Output of a DFT surrogate:

Calculations on the interface between Fe3Ta and ZrO2 with ML-DFT (r2SCAN) (remark: a learned potential made the glass) yield a unrelaxed work of separation of 3.03 J/m².